Surrogate-model predictions

LiTaO3 [R3c], palladium migration by the interstitial mechanism, rhombohedral, charge 0 by surrogate r2SCAN → migration energy 0.79 eV
zinc-blende ZnSe, Se-site As with an adjacent Se vacancy carrying total charge -1 by estimated HSE06 → rate-limiting migration barrier 2.4 eV